Provenance: each value below was estimated by a machine-learned model emulating the named method, and none was calculated or measured. Some random noise has been added.

Modelling the (P_O–Au_i) defect complex in monoclinic ZrO2 (P2_1/c, #14) with estimated DFT-HSE06, one finds that the E_bind for neutral pair from neutral constituents (positive = bound) is 1.8 eV.
System: a pair made of carbon at an interstitial site and a boron self-interstitial in zinc-blende boron arsenide; functional: estimated DFT-HSE06; association energy (neutral pair from neutral constituents, energy released on pairing): about 2.9 eV.
For a substitutional Zn atom at the Hf/Si (100) interface (remark: an idealized interface), we find the estimated DFT-r2SCAN segregation energy (negative when the best interface site is more stable than a site inside the semiconductor) to be about -2.3 eV.
When the (Cu_{Ca}–As_{Ca}) defect complex in cubic calcium fluoride is treated with estimated DFT-HSE06, the binding energy (positive if they attract) (between neutral defects) is about 5.9 eV.
Modelling Cr (110)/NaF (001) with H at 3.2 atoms per nm² between film and substrate (remark: this method failed a lab check: a work of adhesion's change between two substrates) with estimated r2SCAN+rVV10, one finds that the relaxed separation work (lower of the values for leaving the impurity on the film or on the substrate) is 0.5 J m⁻².
For a titanium–cobalt defect pair (Ti_Si–Co_i) in Si, the binding energy (neutral defects, > 0 is attractive) expected from estimated DFT-HSE06 is about 0.74 eV.
Note on a complex of S replacing P and a Na interstitial in zinc-blende indium phosphide: binding energy (positive if they attract) (between neutral defects) with estimated DFT-HSE06 is 0.6 eV.
Note on corundum-structured Al$_2$O$_3$ (0001) covered first with 4.1 atoms/nm² of O and then with Ag (001) (remark: not checked against measurements): relaxed film-substrate work of separation with estimated DFT-r2SCAN is 1.2 J m⁻².
Evaluating the interface segregation energy (lowest-energy interface site minus semiconductor bulk site) for one Al atom in place of a host Si atom at the plane of contact between Ni and Si (100) (remark: an idealized interface) with estimated DFT-r2SCAN gives -1.8 eV.
The estimated DFT-HSE06 prediction for the trap binding energy (last interstitial only, all species neutral, positive if trapped) of the vacancy-dopant cluster N2V in diamond cubic Si (Fd-3m) with the Zr interstitial attached is 3.2 eV.
System: the Ti_i defect at the interface of Cu on Si (110) (remark: an idealized interface); functional: estimated DFT-r2SCAN; segregation energy per dopant atom: -1.4 eV.
The entry for the ZrNi$_3$/Si (100) heterointerface hosting one Ga atom in place of a host Si atom (remark: an idealized interface) records the estimated DFT-r2SCAN dopant segregation energy as about -0.9 eV.
At the estimated DFT-HSE06 level, the binding energy of the complex (neutral defects, isolated defects minus complex) for the Co-Nb pair (Co_{Si}–Nbᵢ) in diamond cubic Si (#227) is 2.1 eV.
Estimated DFT-HSE06 defect binding energy (pair and separate parts all uncharged, positive means bound) for the nearest-neighbour configuration of the B adatom and S occupying one Se site in ML MoSe$_2$: about 0.5 eV.
Result for a substitutional Bi atom where MoN (rock salt) meets Si (110) (remark: an idealized interface), estimated DFT-r2SCAN level, interface segregation energy: -0.5 eV.
